However they are worded, all statements below give machine-learned estimates of the named method's results, not calculations or measurements. Some random noise has been added.

Checked the surrogate r2SCAN+rVV10 interfacial work of separation (both surfaces relaxed, impurity retained by the one that binds it more strongly) for the Ta(110)-on-BaO-terminated BaTiO<sub>3</sub>(001) (cubic perovskite type) interface carrying 6.3e14 H atoms per square centimetre (remark: this method failed a lab check: a work of adhesion's change between two substrates) and got 1.05 J m-2.
The surrogate r2SCAN+rVV10 number for the relaxed interfacial work of separation of K(110) in contact with Si-terminated La<sub>2</sub>SiO<sub>5</sub>(010) (X1 oxyorthosilicate type) across an interface containing 8.1 atoms/nm² of Cl (remark: this method failed a lab check: a work of adhesion's change between two substrates) is about 0.4 J m-2.
We consider the interface between Ag(111) and TaN(001) (rock salt structure) containing 8.5 Cr atoms per square nanometre (remark: not checked against measurements), for which the surrogate r2SCAN interfacial work of separation (both surfaces relaxed, impurity retained by the one that binds it more strongly) is 2.7 J m-2.
Q: What is the surrogate r2SCAN relaxed work of separation (impurity left on the energetically preferred surface) for the W(110)-on-CaZrO<sub>3</sub>(001) (orthorhombic perovskite type) interface carrying an amount of F equivalent to 0.67 ML (remark: not checked against measurements)? A: about 1.61 J m-2.
Question: For TiB(210) (FeB type) covered first with Al at a coverage of 0.83 ML and then with Cr(110) (remark: not checked against measurements), what is the relaxed separation work (lower of the values for leaving the impurity on the film or on the substrate) in surrogate r2SCAN? Answer: 3.7 J m-2.
The surrogate r2SCAN functional places the relaxed work of separation for Cu(111) on LaScO<sub>3</sub>(100) (orthorhombic perovskite type) with C at 0.58 monolayer coverage trapped beneath the film (remark: not checked against measurements) at about 0.61 J m-2.
In this work, the relaxed separation work for Ir(111) on ZnGa<sub>2</sub>O<sub>4</sub>(001) (spinel type) with F at 0.43 monolayer coverage where the two meet (remark: not checked against measurements) at the surrogate r2SCAN level is about 0.5 J m-2.
The surrogate r2SCAN+rVV10 result for the separation energy per unit area (after relaxation, impurity kept on the side that minimizes the energy) of the interface between Mg(0001) and TiN(001) (rock salt type) containing 8.1 atoms/nm² of S (remark: this method has passed no lab check, and failed one on pairs that react) is 0.8 J m-2.
